Machine-learning estimates, not calculations

Within ML-predicted r²SCAN+rVV10, Fm-3m Cu(100) on Pm-3m YZn(110) is found to have a separation work of 2.93 J m-2.

a Rb2Te(110) [Fm-3m]/Ba2CaWO6(112) [I4/m] junction was studied in ML-predicted r²SCAN+rVV10, where its separation work equals 1.11 J m-2.

Within ML-predicted r²SCAN+rVV10, a Pd3Te2(110) [Cmcm]/Au2O3(100) [Fdd2] junction (remark: this method failed a lab check: work of separation) is found to have a separation work of 2.17 J m-2.

the Ce(111)/ThO2(110) interface was studied in ML-predicted r²SCAN+rVV10 (remark: this method failed a lab check: a work of adhesion's change between two substrates), where its ideal work of separation (W_sep) equals 1.78 J m-2.